Surrogate-model predictions

ML-r2SCAN run on zinc-blende ZnTe [F-43m, #216], interstitial ruthenium diffusion, q=0 finished: migration barrier = 0.88 eV
ML-estimated r2SCAN run on diamond-cubic C [Fd-3m, #227], interstitial bromine diffusion, q=0 finished: migration barrier = 4.94 eV
ML-estimated HSE06 run on GaP [F-43m], Pd migration by the interstitial mechanism, zinc-blende, charge +1 finished: migration barrier = 0.4 eV
ML-estimated HSE06 run on cuprite Cu2O [Pn-3m, #224], interstitial tungsten diffusion, q=+6 finished: migration barrier = 1.49 eV
ML-predicted r2SCAN run on bixbyite Y2O3 [Ia-3, #206], vacancy-mediated sulfur diffusion on the oxygen sublattice, q=0 finished: migration barrier = 2.95 eV
ML-estimated r2SCAN run on ordered ferroelectric Hf0.5Zr0.5O2 [Pc, #7], interstitial chromium diffusion, q=+4 finished: migration barrier = 2.13 eV
ML-estimated r2SCAN run on zinc-blende AlAs [F-43m, #216], interstitial nickel diffusion, q=+2 finished: migration barrier = 0.76 eV
estimated HSE06 run on Ga2O3 [C2/m], Ta migration by the interstitial mechanism, β-phase, charge +1 finished: migration barrier = 1.24 eV
estimated r2SCAN run on hexagonal BN [P63/mmc, #194], interstitial platinum diffusion, q=+1 finished: migration barrier = 0.35 eV
ML-r2SCAN run on Y3Al5O12 [Ia-3d], Fe migration by the interstitial mechanism, garnet, charge +2 finished: migration barrier = 0.76 eV
ML-predicted HSE06 run on monoclinic HfO2 [P21/c, #14], interstitial iron diffusion, q=0 finished: migration barrier = 2.33 eV
ML-r2SCAN run on BAs [F-43m], Cr migration by the interstitial mechanism, zinc-blende, charge +3 finished: migration barrier = 2.13 eV